WScGdO$_6$ (P321) was studied in ML-DFT (r2SCAN) (remark: without LO-TO splitting), where its highest zone-center phonon frequency equals 838 cm-1.
CdCuAgSiTe$_4$ (I$\bar{4}$) was studied in ML-r2SCAN+rVV10 (remark: without LO-TO splitting), where its highest zone-center phonon frequency equals 344 cm-1.
Within ML-DFT (r2SCAN), YRb$_2$KSi$_6$O$_{15}$ (Imma) (remark: without LO-TO splitting) is found to have a highest zone-center phonon frequency of 1190 cm-1.
Within ML-DFT (r2SCAN), C$_7$H$_4$O$_3$Pb (P2$_1$/c) (remark: without LO-TO splitting) is found to have a highest zone-center phonon frequency of 3229 cm-1.
PdVSi (Pnma) was studied in ML-DFT (r2SCAN) (remark: without LO-TO splitting), where its highest zone-center phonon frequency equals 412 cm-1.
RuO$_5$Te (C2/c) was studied in ML-DFT (r2SCAN) (remark: without LO-TO splitting), where its highest zone-center phonon frequency equals 800 cm-1.
Cu$_3$Cr$_5$TaAs$_2$O$_{14}$ (Imma) was studied in ML-r2SCAN+U (remark: without LO-TO splitting), where its highest zone-center phonon frequency equals 773 cm-1.
Within ML-DFT (r2SCAN), InGa$_5$P (P4/mmm) (remark: without LO-TO splitting) is found to have a highest zone-center phonon frequency of 260 cm-1.
Within ML-DFT (r2SCAN), CaFe2O4-type Gd$_2$BaO$_4$ (remark: without LO-TO splitting) is found to have a highest zone-center phonon frequency of 561 cm-1.
BaBAlO4 (Pnma) was studied in ML-hybrid DFT (HSE06) (remark: without LO-TO splitting), where its highest zone-center phonon frequency equals 1147 cm-1.
BeSiN$_2$ (P4$_1$2$_1$2) was studied in ML-DFT (r2SCAN) (remark: without LO-TO splitting), where its highest zone-center phonon frequency equals 1039 cm-1.
perovskite InGdO$_3$ was studied in ML-DFT (r2SCAN) (remark: without LO-TO splitting), where its highest zone-center phonon frequency equals 629 cm-1.
Within ML-hybrid DFT (HSE06), ScSmO$_3$ (Ibca) (remark: without LO-TO splitting) is found to have a highest zone-center phonon frequency of 654 cm-1.
AlNbCo$_2$ (Fm$\bar{3}$m) was studied in ML-DFT (r2SCAN) (remark: without LO-TO splitting), where its highest zone-center phonon frequency equals 317 cm-1.
Nb2Ni7Pd7 (Im-3m) was studied in ML-DFT (r2SCAN) (remark: without LO-TO splitting), where its highest zone-center phonon frequency equals 261 cm-1.
Within ML-r2SCAN+rVV10, In$_2$Mg$_6$Sr$_5$Se$_8$S$_4$ (Cc) (remark: without LO-TO splitting) is found to have a highest zone-center phonon frequency of 370 cm-1.